# Predictions of a model fitted to DFT for known or invented materials (not calculations)

junction between SrSn$_{0.5}$Ti$_{0.5}$O$_3$ and AgTaO$_3$, pseudomorphic on YAl$_{0.25}$Lu$_{0.75}$O$_3$(001) by an ML model of a dielectric-dependent hybrid + spin-orbit coupling (remark: this method failed a lab check) → VBO (SrSn$_{0.5}$Ti$_{0.5}$O$_3$ relative to AgTaO$_3$) -0.90 eV
monoclinic Zn$_2$BeAl$_2$Se$_6$ (Cc), (010) slab by ML-r²SCAN+rVV10 → surface energy per unit area 0.59 J/m²